Neural-network predictions

crystal; functional; remark; hole barrier from the first layer into the second [eV]
junction between GaAs0.25Sb0.75 and In0.25Al0.75P0.625Sb0.375, coherently strained to (001)-oriented Al0.375Ga0.625As; ML-HSE06+SOC; this method failed a lab check; 0.80
junction between In0.625Al0.375P and In0.5Ga0.5As0.625P0.375, coherently strained to (001)-oriented Ge; ML-HSE06+SOC; this method failed a lab check; -0.57
Al0.5Ga0.5As0.125P0.875/In0.3125Al0.6875As on In0.625Al0.375As(001); ML-HSE06+SOC; this method failed a lab check; 0.06
junction between AlAs0.1875P0.8125 and Ge, coherently strained to (001)-oriented Ge0.9Sn0.1; ML-HSE06+SOC; this method failed a lab check; -1.33
Al0.375Ga0.625As0.0625Sb0.9375/InP on InP(001); ML-HSE06+SOC; this method failed a lab check; 1.10
Al0.0625Ga0.9375As0.5625Sb0.4375/GaAs on AlAs0.25Sb0.75(001); ML-HSE06+SOC; this method failed a lab check; 0.10
junction between In0.3125Ga0.6875P and InSb, coherently strained to (001)-oriented InP; ML-HSE06+SOC; this method failed a lab check; -1.24
junction between In0.6875Al0.3125As0.9375P0.0625 and In0.25Al0.75As, coherently strained to (001)-oriented In0.25Ga0.75As; ML-HSE06+SOC; this method failed a lab check; 0.34
junction between GaSb and In0.0625Al0.1875Ga0.75As, coherently strained to (110)-oriented GaAs; ML-HSE06+SOC; this method failed a lab check; 1.25
junction between In0.6875Al0.3125As and Al0.1875Ga0.8125As0.125Sb0.875, coherently strained to (110)-oriented InP; ML-HSE06+SOC; this method failed a lab check; -0.81
junction between AlAs0.75P0.25 and Si0.5Ge0.5, coherently strained to (001)-oriented GaAs; ML-HSE06+SOC; this method failed a lab check; -0.91
Al0.25Ga0.75As0.5Sb0.5/In0.5Ga0.5As on In0.75Al0.25As(001); ML-HSE06+SOC; this method failed a lab check; 0.22
junction between Al0.625Ga0.375N and Mg0.125Cd0.1875Zn0.6875O, coherently strained to (10−10)-oriented GaN; ML-HSE06+SOC; this method failed a lab check; -0.35
junction between ZnTe and In0.6875Al0.3125As0.125P0.875, coherently strained to (001)-oriented GaSb; ML-HSE06+SOC; this method failed a lab check; 0.18
In0.8125Ga0.1875As0.375P0.625/Al0.4375Ga0.5625As on GaAs(001); ML-HSE06+SOC; this method failed a lab check; 0.16
junction between In0.1875Al0.8125As0.4375Sb0.5625 and Hg0.375Cd0.5625Mg0.0625S0.375Se0.375Te0.25, coherently strained to (110)-oriented GaP; ML-HSE06+SOC; this method failed a lab check; 0.64
In0.5Ga0.5As/Hg0.25Zn0.75S0.0625Se0.0625Te0.875 on ZnTe(001); ML-HSE06+SOC; this method failed a lab check; 0.08
In0.125Al0.875N/In0.1875Al0.8125N on GaN(0001); ML-HSE06+SOC; this method failed a lab check; -0.16
junction between In0.25Ga0.75As0.8125Sb0.1875 and Al0.6875Ga0.3125Sb, coherently strained to (001)-oriented InP; ML-HSE06+SOC; this method failed a lab check; -0.34
junction between Cd0.3125Mg0.6875S0.5625Te0.4375 and MgS0.1875Se0.8125, coherently strained to (001)-oriented CdSe; ML-HSE06+SOC; this method failed a lab check; 0.89
junction between GaN and In0.0625Al0.9375N, coherently strained to (10−10)-oriented AlN; ML-HSE06+SOC; this method failed a lab check; 0.77
junction between In0.4375Al0.5625As and In0.25Al0.75As, coherently strained to (001)-oriented GaAs0.0625Sb0.9375; ML-HSE06+SOC; this method failed a lab check; 0.01
In0.25Al0.375Ga0.375N/Al0.1875Ga0.8125N on AlN(10−10); ML-HSE06+SOC; this method failed a lab check; 0.18
junction between AlP and Al0.4375Ga0.5625As, coherently strained to (110)-oriented ZnSe; ML-HSE06+SOC; this method failed a lab check; -0.73